Surrogate-model predictions

Calculations on Im-3m Ta(110) on Imm2 SrSi6N8(100) with surrogate r2SCAN+rVV10 (remark: this method failed a lab check: work of separation) yield a work per unit area to separate the interface into two free surfaces of 3.4 J/m2. Calculations on a Pd$_{2}$B(010)/NaScO$_{2}$(0001) stack with surrogate r2SCAN+rVV10 (remark: this method failed a lab check: work of separation) yield a work per unit area to separate the interface into two free surfaces of 0.6 J/m2.